Estimates from a network trained on simulations (not first-principles results):

## HfN₂Sr (space group R3̄m, rhombohedral), hydrogen interstitial (Hᵢ)
ML-r2SCAN with HSE06 band edges results
remark: further charges may be stable
(+1/0) donor level above the valence band: 1.18 eV

## PdSeO4 (space group C2/c), Cl on O's site
ML-HSE06 hybrid DFT results
remark: further charges may be stable
(+1/0) donor level above the valence band: 0.47 eV

## CuYS2 (space group I-42d), interstitial S
ML-r2SCAN with HSE06 band edges results
remark: further charges may be stable
(+1/0) donor level above the valence band: 0.30 eV

## silica (space group P2₁/c, monoclinic), substitutional niobium impurity at the silicon site (Nb_Si)
ML-HSE06 hybrid DFT results
remark: further charges may be stable
(+1/0) donor level above the valence band: 4.12 eV

## Cd₃Na₂O₁₀Sc₄ (space group P1, triclinic), missing oxygen atom (v_O)
ML-DD-RSH-CAM results
remark: further charges may be stable
(+1/0) donor level above the valence band: 3.71 eV

## C₇H₅N₃OS (space group P2₁/c, monoclinic), substitutional fluorine impurity at the oxygen site (F_O)
ML-HSE06 hybrid DFT results
remark: further charges may be stable
(+1/0) donor level above the valence band: 1.03 eV

## Cl₂₄H₆KNa₂Sb₃ (space group C2/m, monoclinic), substitutional barium impurity at the potassium site (Ba_K)
ML-HSE06 hybrid DFT results
remark: further charges may be stable
(+1/0) donor level above the valence band: 2.65 eV

## CdHgMg₂Se₄ (space group I4̄2m, tetragonal), substitutional aluminum impurity at the magnesium site (Al_Mg)
ML-r2SCAN+rVV10 with HSE06 band edges results
remark: further charges may be stable
(+1/0) donor level above the valence band: 1.96 eV

## TlIn3Ag2Ge3S11 (space group Fmm2), S vacancy
ML-r2SCAN with HSE06 band edges results
remark: further charges may be stable
(+1/0) donor level above the valence band: 0.74 eV

## gittinsite (CaO₇Si₂Zr), substitutional phosphorus impurity at the silicon site (P_Si)
ML-r2SCAN with HSE06 band edges results
remark: further charges may be stable
(+1/0) donor level above the valence band: 5.25 eV

## Cs2LiAl3F12 (space group R-3m), F vacancy
ML-HSE06 hybrid DFT results
remark: further charges may be stable
(+1/0) donor level above the valence band: 7.68 eV

## CdKO₉P₃ (space group Pnma, orthorhombic), cadmium antisite on the potassium site (Cd_K)
ML-r2SCAN with HSE06 band edges results
remark: further charges may be stable
(+1/0) donor level above the valence band: 4.20 eV

## BeMgSe₂ (space group Pna2₁, orthorhombic), magnesium self-interstitial (Mgᵢ)
ML-HSE06 hybrid DFT results
remark: further charges may be stable
(+1/0) donor level above the valence band: 3.23 eV

## gadolinium zirconate (space group P2₁/c, monoclinic), substitutional fluorine impurity at the oxygen site (F_O)
ML-HSE06 hybrid DFT results
remark: further charges may be stable
(+1/0) donor level above the valence band: 4.90 eV

## BiOF (space group P21/c), O vacancy
ML-r2SCAN with HSE06 band edges results
remark: further charges may be stable
(+1/0) donor level above the valence band: 2.73 eV

## Ag2BeGeSe4 (space group I-4, no. 82), Sm incorporated on the Ge sublattice
ML-r2SCAN with HSE06 band edges results
remark: further charges may be stable; 4f levels left out
(+1/0) donor level above the valence band: 0.17 eV

## NaSbSe₂ (space group C2/c, monoclinic), antimony self-interstitial (Sbᵢ)
ML-HSE06 hybrid DFT results
remark: further charges may be stable
(+1/0) donor level above the valence band: 0.39 eV

## O₉Te₂V₂ (space group P2₁/c, monoclinic), substitutional molybdenum impurity at the vanadium site (Mo_V)
ML-HSE06 hybrid DFT results
remark: further charges may be stable
(+1/0) donor level above the valence band: 2.10 eV

## KS₂Tb (space group R3̄m, rhombohedral), substitutional chlorine impurity at the sulfur site (Cl_S)
ML-HSE06 hybrid DFT results
remark: further charges may be stable; 4f levels left out
(+1/0) donor level above the valence band: 3.15 eV

## AlCuHg₂Se₄ (space group I4̄, tetragonal), substitutional cobalt impurity at the aluminum site (Co_Al)
ML-HSE06 hybrid DFT results
remark: further charges may be stable
(+1/0) donor level above the valence band: 0.01 eV

## WMoSe4 (space group Cmm2), interstitial H
ML-r2SCAN+rVV10 with HSE06 band edges results
remark: further charges may be stable
(+1/0) donor level above the valence band: 1.08 eV

## Be₃MgTe₄ (space group P4̄3m, cubic), beryllium self-interstitial (Beᵢ)
ML-HSE06 hybrid DFT results
remark: further charges may be stable
(+1/0) donor level above the valence band: 2.06 eV

## Ca₄O₉Ta₂ (space group P2₁/c, monoclinic), substitutional silver impurity at the oxygen site (Ag_O)
ML-r2SCAN with HSE06 band edges results
remark: further charges may be stable
(+1/0) donor level above the valence band: 3.95 eV

## Cd₃Se₂Te (space group Fdd2, orthorhombic), tellurium antisite on the cadmium site (Te_Cd)
ML-DD-RSH-CAM results
remark: further charges may be stable
(+1/0) donor level above the valence band: 0.89 eV

## BBrO₃Pb₂ (space group P321, trigonal), substitutional nitrogen impurity at the oxygen site (N_O)
ML-DD-RSH-CAM results
remark: further charges may be stable
(+1/0) donor level above the valence band: 1.05 eV

## LiAsSe2 (space group Cc), Co on Li's site
ML-r2SCAN with HSE06 band edges results
remark: further charges may be stable
(+1/0) donor level above the valence band: 1.08 eV

## titanium dioxide (space group C2/m, monoclinic), oxygen self-interstitial (Oᵢ)
ML-r2SCAN with HSE06 band edges results
remark: further charges may be stable
(+1/0) donor level above the valence band: 1.74 eV

## As₄Si₂Sr₃ (space group C2/c, monoclinic), substitutional selenium impurity at the arsenic site (Se_As)
ML-HSE06 hybrid DFT results
remark: further charges may be stable
(+1/0) donor level above the valence band: 1.49 eV

## Dy₂S₂Te (space group P2₁/c, monoclinic), missing sulfur atom (v_S)
ML-DD-RSH-CAM results
remark: further charges may be stable; 4f levels left out
(+1/0) donor level above the valence band: 1.80 eV

## SrSiO3 (space group P-1), Ga on Si's site
ML-r2SCAN with HSE06 band edges results
remark: further charges may be stable
(+1/0) donor level above the valence band: 0.56 eV

## GeLi₂Mg (space group P4̄3m, cubic), magnesium antisite on the lithium site (Mg_Li)
ML-r2SCAN with HSE06 band edges results
remark: further charges may be stable
(+1/0) donor level above the valence band: 0.42 eV

## F₅GaMg (space group C222₁, orthorhombic), substitutional silicon impurity at the gallium site (Si_Ga)
ML-HSE06 hybrid DFT results
remark: further charges may be stable
(+1/0) donor level above the valence band: 6.96 eV